| Compound | Functional | Remark | Predicted Tauc gap [eV] |
|---|---|---|---|
| amorphous Sb15Ag4Se70Al11 | ML-r2SCAN with HSE06's shift | a learned potential made the glass; this method failed a lab check | 1.15 |
| amorphous 92.7MgO-4.2Al2O3-3.1SiO2 (mol%) | ML-r2SCAN with HSE06's shift | a learned potential made the glass; this method failed a lab check | 4.33 |
| amorphous In49Ge51 | ML-r2SCAN with HSE06's shift | a learned potential made the glass; this method failed a lab check | 0.41 |
| amorphous 43.9HfO2-40.5BaO-15.6La2O3 (mol%) | ML-r2SCAN with HSE06's shift | a learned potential made the glass; this method failed a lab check | 5.09 |
| amorphous 63CaO-32.2Ta2O5-4.8P2O5 (mol%) | ML-r2SCAN with HSE06's shift | a learned potential made the glass; this method failed a lab check | 5.13 |
| amorphous Hf36Sb19Se34Te11 | ML-r2SCAN with HSE06's shift | a learned potential made the glass; this method failed a lab check | 1.69 |
| amorphous Zr16W3Hf69Se12 | ML-r2SCAN with HSE06's shift | a learned potential made the glass; this method failed a lab check | 2.68 |
| amorphous 61SiO2-39TiO2 (mol%) | ML-r2SCAN with HSE06's shift | a learned potential made the glass; this method failed a lab check | 4.68 |
| amorphous Zr54Te37Nb9 oxide | ML-r2SCAN with HSE06's shift | a learned potential made the glass; this method failed a lab check | 3.96 |
| amorphous 50.4In2O3-36.1SnO2-13.5ZnO (mol%) | ML-r2SCAN with HSE06's shift | a learned potential made the glass; this method failed a lab check | 2.02 |
| amorphous Si60La31Y9 oxynitride with 19% N | ML-r2SCAN with HSE06's shift | a learned potential made the glass; this method failed a lab check | 5.01 |
| amorphous Sn39Sb20Se27Te14 | ML-r2SCAN with HSE06's shift | a learned potential made the glass; this method failed a lab check | 0.38 |
| amorphous Si58B27Ti15 oxide | ML-r2SCAN with HSE06's shift | a learned potential made the glass; this method failed a lab check | 5.06 |
| amorphous Al57Mg43 oxide | ML-r2SCAN with HSE06's shift | a learned potential made the glass; this method failed a lab check | 4.91 |
| amorphous 44.9Ta2O5-42TiO2-13HfO2 (mol%) | ML-r2SCAN with HSE06's shift | a learned potential made the glass; this method failed a lab check | 4.36 |
| amorphous 48PbO-36HfO2-16SiO2 (mol%) | ML-r2SCAN with HSE06's shift | a learned potential made the glass; this method failed a lab check | 3.42 |
| amorphous Ge17As12S71 | ML-r2SCAN with HSE06's shift | a learned potential made the glass; this method failed a lab check | 2.43 |
| Ga41Hf59 glass | ML-r2SCAN with HSE06's shift | a learned potential made the glass; this method failed a lab check | 2.65 |
| amorphous 77.1HfO2-18.8SiO2-4.2Nb2O5 (mol%) | ML-r2SCAN with HSE06's shift | a learned potential made the glass; this method failed a lab check | 4.62 |
| amorphous Si0.92Mg0.08O0.065N1.237 | ML-r2SCAN with HSE06's shift | a learned potential made the glass; this method failed a lab check | 4.57 |
| non-crystalline Si–B–O–N (35.7 at.% Si, 1.1 at.% B, 43.6 at.% O and 19.6 at.% N) | ML-r2SCAN with HSE06's shift | a learned potential made the glass; this method failed a lab check | 5.44 |
| amorphous Hf43Fe32Nb25 oxide | ML-r2SCAN with HSE06's shift | a learned potential made the glass; this method failed a lab check | 4.15 |
| amorphous As24Ti7Te36Se33 | ML-r2SCAN with HSE06's shift | a learned potential made the glass; this method failed a lab check | 0.94 |
| amorphous Si27As15Te58 | ML-r2SCAN with HSE06's shift | a learned potential made the glass; this method failed a lab check | 1.04 |
| amorphous Si0.93Al0.07O0.326N1.092 | ML-r2SCAN with HSE06's shift | a learned potential made the glass; this method failed a lab check | 4.81 |
| amorphous Te49W38Zn13 oxide | ML-r2SCAN with HSE06's shift | a learned potential made the glass; this method failed a lab check | 3.76 |
| amorphous Zn51Sn30N10Al9 oxide | ML-r2SCAN with HSE06's shift | a learned potential made the glass; this method failed a lab check | 2.64 |
| amorphous Ag31S69 | ML-r2SCAN with HSE06's shift | a learned potential made the glass; this method failed a lab check | 1.16 |
| amorphous Hf35Te65 | ML-r2SCAN with HSE06's shift | a learned potential made the glass; this method failed a lab check | 1.57 |
| amorphous Si51Hf49 oxide | ML-r2SCAN with HSE06's shift | a learned potential made the glass; this method failed a lab check | 6.01 |
| amorphous Si46Li28Zr22Y4 oxynitride with 17% N | ML-r2SCAN with HSE06's shift | a learned potential made the glass; this method failed a lab check | 4.53 |
| amorphous Ge41Sb9Se50 | ML-r2SCAN with HSE06's shift | a learned potential made the glass; this method failed a lab check | 0.85 |